Sr8CaP6 (space group Pbam, #55) | ML-r2SCAN+rVV10 | bulk modulus B_0: 40.4 GPa